Crystal; Space group; Functional; Remark; Result
amorphous Si94Mo6 oxide; -; ML-r²SCAN; a learned potential made the glass; ΔE_form -2.87 eV per atom
IrNSr6; C2/m; ML-r²SCAN; -; room-temperature resistivity 37.0 μΩ·cm